A machine-learned model estimated all of the following values to approximate the stated functional; they are not calculations or measurements. Some random noise has been added.

This section concerns the vacancy-dopant cluster Sb3GeV in silicon (remark: all defects neutral), whose total binding energy in ML-predicted HSE06 is 5.1 eV.
According to ML-predicted r2SCAN, the segregation energy per dopant atom for Al at an interstitial site located at the Si(110)/ErBi (relaxed from COD 1539423) boundary (remark: an idealized interface) equals -3.0 eV.
What does ML-predicted r2SCAN give for the segregation energy (negative when the best interface site is more stable than a site inside the semiconductor) of the Bi-on-Ge substitution placed at the VGe2 (CrSi2 type)-on-Ge(110) interface (remark: an idealized interface)? -1.2 eV.
With ML-predicted r2SCAN+rVV10, the separation energy per unit area (after relaxation, impurity kept on the side that minimizes the energy) for Au(111) on OsO2(110) (rutile structure) with Cr at an areal density of 12.1 nm^-2 between them (remark: this method has passed no lab check, and failed one on pairs that react) is 3.3 J/m2.
[ML-predicted HSE06] The binding energy (neutral pair relative to its separate neutral parts, positive if bound) for the Sc_i defect as a nearest neighbour of the Nb interstitial in hexagonal La2O3 is -0.3 eV.
Note that the ML-predicted HSE06 pair binding energy for 3C-SiC containing interstitial vanadium and S at a site normally held by C as nearest neighbours (remark: all defects neutral) is 0.3 eV.
Within ML-predicted r2SCAN, the dopant segregation energy for interstitial Na at the junction of CaGe2 and Si(111) (remark: an idealized interface) comes to -0.1 eV.
Using ML-predicted r2SCAN, we find that the segregation energy (negative when the best interface site is more stable than a site inside the semiconductor) for the ZrGe (FeB type)/Ge(110) interface with N occupying one Ge site (remark: an idealized interface) is about -2.9 eV.
Entry for interstitial Ag next to Al at an interstitial site in diamond (remark: all defects neutral): ML-predicted HSE06 defect-defect binding energy = 3.2 eV.
Going by ML-predicted r2SCAN, the segregation energy per atom (most stable interface position minus a position inside the semiconductor) for one C atom in place of a host Si atom at the plane of contact between amorphous Y0.8Ta0.2O1.7 and SiGe3(001) (remark: an idealized interface; a learned potential made the glass) should be about -1.23 eV.
The ML-predicted HSE06 incremental binding energy (separate cluster and interstitial minus the combined complex, all neutral) for a complex of one vacancy and two As on adjoining lattice sites in germanium with an interstitial vanadium atom attached is 3.0 eV.
The ML-predicted HSE06 data give the pair binding strength (energy by which the neutral pair lies below its separate neutral constituents) for wurtzite AlN containing an interstitial Ni atom and the Zr_Al substitutional defect as nearest neighbours as 0.94 eV.
